Crystal & Theory & Remark & E-modulus [GPa] \\
\hline
amorphous O82H18 at 2.195 g/cm³ & ML-r2SCAN+rVV10 & a learned potential made the glass & 95 \\
Al-Ga-P-O glass (cation ratio Al:Ga:P = 75:16:9) & ML-r2SCAN+rVV10 & a learned potential made the glass & 139 \\
arsenic-tellurium-sulfur glass (17 at.% As, 72 at.% Te and 11 at.% S) & ML-r2SCAN+rVV10 & a learned potential made the glass & 18.8 \\
amorphous Si96Cu4 oxide & ML-r2SCAN+rVV10 & a learned potential made the glass & 68 \\
amorphous Ba11La8Te40S41 & ML-r2SCAN+rVV10 & a learned potential made the glass & 24.0 \\
Si-B-Ge-Li-O glass (cation ratio Si:B:Ge:Li = 51:22:14:13) & ML-r2SCAN+rVV10 & a learned potential made the glass & 53 \\
Hf$_{31}$Ca$_{9.3}$O$_{36.4}$N$_{23.3}$ glass & ML-r2SCAN+rVV10 & a learned potential made the glass & 134 \\
Zn-Zr-Ga-O glass (cation ratio Zn:Zr:Ga = 48:45:7) & ML-r2SCAN+rVV10 & a learned potential made the glass & 115 \\
titanium-silicon glass (18 at.% Ti and 82 at.% Si, density 2.394 g/cm³) & ML-r2SCAN+rVV10 & a learned potential made the glass & 124 \\
titanium-tellurium-selenium glass (20 at.% Ti, 65 at.% Te and 15 at.% Se) & ML-r2SCAN+rVV10 & a learned potential made the glass & 23.7 \\
glassy gallium-molybdenum-phosphorus (49 at.% Ga, 29 at.% Mo and 22 at.% P) & ML-r²SCAN & a learned potential made the glass; the modulus is about 15% above a fully relaxed glass's & 124 \\
arsenic-selenium glass (51 at.% As and 49 at.% Se) & ML-r2SCAN+rVV10 & a learned potential made the glass & 16.1 \\